Surrogate-model predictions

AgMg(110) bonded to LiCl(110)
functional: estimated r2SCAN+rVV10
remark: this method failed a lab check: a work of adhesion's change between two substrates
work of separation: 0.38 J/m²

SrS(100) (Fm-3m) covered by Sr4P2O(001) (I4/mmm)
functional: estimated r2SCAN+rVV10
work of separation: 0.51 J/m²